# Approximate values from a learned model

## Sr$_2$FeIrO$_6$ (space group No. 12)
ML-r2SCAN+U results
Drude plasma frequency: 1.77 eV

## Ti$_5$Ru$_4$Ir (space group No. 123)
ML-DFT-r2SCAN results
Drude plasma frequency: 3.84 eV

## Hf2TlN (space group R-3m)
ML-r2SCAN, from the Fermi surface results
directionally averaged Drude plasma energy: 4.67 eV

## AgMnOS (space group No. 108)
ML-DFT-r2SCAN results
Drude plasma frequency: 2.43 eV

## In$_5$LaPd$_6$ (space group No. 65)
ML-DFT-r2SCAN results
Drude plasma frequency: 5.19 eV

## SrCa$_6$Y (space group No. 12)
ML-DFT-r2SCAN results
Drude plasma frequency: 2.23 eV

## Pb4InTe5 (space group C2/m)
ML-r2SCAN+rVV10 results
Drude plasma frequency: 2.28 eV

## BaLaPd$_2$ (space group No. 42)
ML-DFT-r2SCAN results
Drude plasma frequency: 3.35 eV

## La$_2$AuSn$_3$ (space group No. 69)
ML-DFT-r2SCAN results
Drude plasma frequency: 2.51 eV

## ordered Mg$_{4.5}$Zn$_{0.5}$AlIrRh$_2$ (space group No. 164)
ML-DFT-r2SCAN results
Drude plasma frequency: 4.66 eV

## BaScSn (space group No. 92)
ML-DFT-r2SCAN results
Drude plasma frequency: 0.92 eV

## La5AlSn2 (space group I4/mcm)
ML-DFT-r2SCAN results
Drude plasma frequency: 1.72 eV

## Ba$_3$Au$_2$Al$_2$ (space group No. 187)
ML-DFT-r2SCAN results
Drude plasma frequency: 2.89 eV

## CaSn5 (space group C2/m)
ML-DFT-r2SCAN results
Drude plasma frequency: 6.16 eV

## YRuPtSi$_2$ (space group No. 119)
ML-DFT-r2SCAN results
Drude plasma frequency: 4.23 eV

## La$_2$RhZn$_3$ (space group No. 10)
ML-DFT-r2SCAN results
Drude plasma frequency: 3.58 eV